* Hf2ScB3 (No. 166): ML-r²SCAN shear modulus 120 GPa
* a-Ta0.45Zr0.37P0.12Ge0.06O2.29: ML-r²SCAN+rVV10 (remark: a learned potential made the glass) formation energy -3.1 eV/atom